Ni0.81Hf0.08N0.06Co0.05 glass / ML-DFT-r2SCAN (remark: a learned potential made the glass) / density: 9.74 g/cc
Ta0.63W0.2Nb0.17O2.6 glass / ML-r2SCAN+rVV10 (remark: a learned potential made the glass) / density: 6.34 g/cc
silicon lanthanum aluminum oxynitride glass (Si0.57La0.25Al0.18O1.629N0.104) / ML-r2SCAN+rVV10 (remark: a learned potential made the glass) / density: 3.68 g/cc
Hf0.79Y0.21Ox glass / ML-r2SCAN+rVV10 (remark: a learned potential made the glass) / density: 8.66 g/cc
zirconium yttrium oxynitride glass (Zr0.94Y0.06O0.965N0.67) / ML-r2SCAN+rVV10 (remark: a learned potential made the glass) / density: 5.55 g/cc
hafnium lanthanum oxynitride glass (Hf0.88La0.12O1.073N0.578) / ML-r2SCAN+rVV10 (remark: a learned potential made the glass) / density: 9.42 g/cc
non-crystalline Co0.66B0.16Zr0.11Fe0.07 / ML-DFT-r2SCAN (remark: a learned potential made the glass) / density: 8.06 g/cc
In0.52P0.33Sr0.15O1.76 glass / ML-r2SCAN+rVV10 (remark: a learned potential made the glass) / density: 5.07 g/cc
amorphous Ba50Ti24W14Ta12 oxide / ML-r2SCAN+rVV10 (remark: a learned potential made the glass) / density: 5.56 g/cc
amorphous Ga36P22Se29Te13 / ML-r2SCAN+rVV10 (remark: a learned potential made the glass) / density: 4.65 g/cc
Ge0.8Hf0.14Sc0.06Ox glass / ML-r2SCAN+rVV10 (remark: a learned potential made the glass) / density: 4.51 g/cc
amorphous In66Sn23Co11 oxide / ML-r2SCAN+rVV10 (remark: a learned potential made the glass) / density: 6.72 g/cc
amorphous 66.7SiO<sub>2</sub>–25.3Al<sub>2</sub>O<sub>3</sub>–8P<sub>2</sub>O<sub>5</sub> (mol%) / ML-r2SCAN+rVV10 (remark: a learned potential made the glass) / density: 2.42 g/cc
amorphous As47Zn34Ga19 oxide / ML-r2SCAN+rVV10 (remark: a learned potential made the glass) / density: 4.78 g/cc
B0.27Zr0.27Y0.24Si0.22O1.75 glass / ML-r2SCAN+rVV10 (remark: a learned potential made the glass) / density: 3.99 g/cc
Sn0.27In0.25Hf0.25Ga0.23O1.76 glass / ML-r2SCAN+rVV10 (remark: a learned potential made the glass) / density: 7.14 g/cc
Zr0.75Ti0.19Ge0.06Ox glass / ML-r2SCAN+rVV10 (remark: a learned potential made the glass) / density: 5.19 g/cc
non-crystalline Fe0.6B0.37W0.03 / ML-DFT-r2SCAN (remark: a learned potential made the glass) / density: 7.59 g/cc
amorphous Se36In32Sn32 oxide / ML-r2SCAN+rVV10 (remark: a learned potential made the glass) / density: 5.72 g/cc
amorphous Sb19Te81 / ML-r2SCAN+rVV10 (remark: a learned potential made the glass) / density: 5.87 g/cc
Te0.63Ga0.37 glass / ML-r2SCAN+rVV10 (remark: a learned potential made the glass) / density: 5.36 g/cc
In0.52Sn0.33Si0.12W0.03O1.77 glass / ML-r2SCAN+rVV10 (remark: a learned potential made the glass) / density: 6.28 g/cc
La0.62Ta0.3Sn0.08O1.84 glass / ML-r2SCAN+rVV10 (remark: a learned potential made the glass) / density: 6.93 g/cc
Al0.43Si0.4Hf0.17O1.78 glass / ML-r2SCAN+rVV10 (remark: a learned potential made the glass) / density: 3.89 g/cc
Sn0.41In0.22Zn0.21Al0.16O1.6 glass / ML-r2SCAN+rVV10 (remark: a learned potential made the glass) / density: 6.07 g/cc
Zr0.49Nb0.35Bi0.16O2.1 glass / ML-r2SCAN+rVV10 (remark: a learned potential made the glass) / density: 5.70 g/cc
non-crystalline Ni0.5B0.25Fe0.21Ga0.04 / ML-DFT-r2SCAN (remark: a learned potential made the glass) / density: 7.92 g/cc
amorphous Hf70Y30 oxynitride with 63% N / ML-r2SCAN+rVV10 (remark: a learned potential made the glass) / density: 8.54 g/cc
Ti0.53Nb0.25Bi0.22O2.02 glass / ML-r2SCAN+rVV10 (remark: a learned potential made the glass) / density: 5.38 g/cc
In0.43Te0.27Si0.26Se0.04 glass / ML-r2SCAN+rVV10 (remark: a learned potential made the glass) / density: 5.47 g/cc
silicon zirconium boron oxynitride glass (Si0.72Zr0.15B0.13O0.462N0.982) / ML-r2SCAN+rVV10 (remark: a learned potential made the glass) / density: 3.23 g/cc
Ge0.6P0.25Sb0.1As0.05 glass / ML-r2SCAN+rVV10 (remark: a learned potential made the glass) / density: 4.85 g/cc